amorphous Al43La28Si23Ti6 oxide
functional: ML-r2SCAN meta-GGA
remark: a learned potential made the glass
predicted energy gap including band tails: 3.69 eV